Machine-learning estimates (not simulated directly):

[ML-r²SCAN] tetragonal Ta₃Pb₂ in P4/mbm, tetragonal: width of the photon-energy range with hyperbolic dispersion = 0.000 eV